ZnCo3 in I4/mmm by ML-DFT-r2SCAN → largest gap in the phonon spectrum 0 cm^-1
Ca2Y2Ge2O in I4/mmm by ML-DFT-r2SCAN → largest gap in the phonon spectrum 54 cm^-1
O12Pr2S3 in C2/c, monoclinic by ML-DFT-r2SCAN → largest gap in the phonon spectrum 335 cm^-1
AgHfO7Si2 in C2, monoclinic by ML-DFT-r2SCAN → largest gap in the phonon spectrum 134 cm^-1
barium aluminum titanium oxide BaAl2Ti2O8 in C2/c, monoclinic by ML-DFT-r2SCAN → largest gap in the phonon spectrum 101 cm^-1
barium gold oxide Ba5Au2O8 in P-62m, hexagonal by ML-DFT-r2SCAN → largest gap in the phonon spectrum 42 cm^-1
GaAl2Te3 in C2/m by ML-r²SCAN+rVV10 → largest gap in the phonon spectrum 68 cm^-1
strontium copper uranium oxide Sr2CuUO6 in P2_1/c, monoclinic by ML-DFT-r2SCAN → largest gap in the phonon spectrum 35 cm^-1
Cs2Ge2O21Rb4Si4Zr3 in Cmc2_1, orthorhombic by ML-DFT-r2SCAN → largest gap in the phonon spectrum 144 cm^-1
Ga4GeSb2Se in I-42m, tetragonal by ML-r²SCAN+rVV10 → largest gap in the phonon spectrum 5 cm^-1
barium iron fluoride BaFeF5 in P2_12_12_1, orthorhombic by ML-r²SCAN+U → largest gap in the phonon spectrum 40 cm^-1
perovskite CaIrO3 by ML-DFT-r2SCAN → largest gap in the phonon spectrum 34 cm^-1